Neural-network predictions for materials that may not exist (not calculations):

an ML model of the study of adsorption in HSE06 (starting from r2SCAN's structures) gives a Cu3PdSm4(001) slab (Pmm2) a HSE06 adsorption energy of H of -0.6 eV.
an ML model of the study of adsorption in HSE06+D4 (starting from r2SCAN's structures) gives the (112) surface of Cu6GaGe (P4/mmm) a HSE06-D4 adsorption energy of OH of 0.0 eV.
an ML model of the study of adsorption in HSE06 (starting from r2SCAN's structures) gives a Ni3TiGeB2(201) slab (P4/mbm) a HSE06 adsorption energy of H of -0.7 eV.
ML-RPBE predicts that the (111) surface plane of Pb$_{2}$AgIr (Fm$\bar{3}$m) has a ΔE_S (RPBE) of -0.6 eV.
ML-DFT (r2SCAN) gives the (101) surface plane of Zn$_{2}$N (I4$_{1}$/amd) a r2SCAN-calculated chlorine adsorption energy ΔE_Cl of -1.2 eV.
ML-RPBE predicts that the (100) surface plane of Cr$_{6}$Re$_{6}$C (Fd$\bar{3}$m) has a RPBE-calculated adsorption energy E$_{ads}$ for CO of -2.3 eV.
ML-DFT (r2SCAN) gives the (110) surface plane of InFe$_{2}$Zr (Fm$\bar{3}$m) a r2SCAN-calculated nitrogen adsorption energy ΔE_N of -2.2 eV.
an ML model of the study of adsorption in HSE06 (starting from r2SCAN's structures) predicts that the (1$\bar{3}$2) surface plane of AgCu$_{3}$In$_{12}$Te$_{2}$Se$_{6}$S$_{8}$ (P1) has a CO adsorption energy (HSE06) of -0.4 eV.